Surrogate-model predictions

When Ce(111) on WSi2(101) (molybdenum disilicide structure) is calculated with ML-estimated r2SCAN+rVV10 (remark: this method has passed no lab check, and failed one on pairs that react), the W_sep is 3.2 J m-2.
When cubic La(100)/SrCuAs(10-10) is calculated with ML-estimated r2SCAN+rVV10 (remark: this method failed a lab check: work of separation), the W_sep is 1.5 J m-2.
When C2/m Ni3Sn4(20-1) on Pnma Ir2Si(001) is calculated with ML-estimated r2SCAN+rVV10, the W_sep is 3.1 J m-2.
We ran ML-estimated r2SCAN+rVV10 on ScPd3(110)/LaCuO3(10-14) and found that its W_sep is 3.7 J m-2.
When Zr(0001)/YCu5(10-10) is calculated with ML-estimated r2SCAN+rVV10, the W_sep is 3.3 J m-2.
We ran ML-estimated r2SCAN+rVV10 on AlAs(100)/InP(110) and found that its W_sep is 1.2 J m-2.
When Sn(100)/MnO2(110) is calculated with ML-estimated r2SCAN+rVV10 (remark: this method failed a lab check: work of separation), the W_sep is 1.5 J m-2.
When monoclinic MoO2(10-1)/CoSi2(111) is calculated with ML-estimated r2SCAN+rVV10, the W_sep is 1.7 J m-2.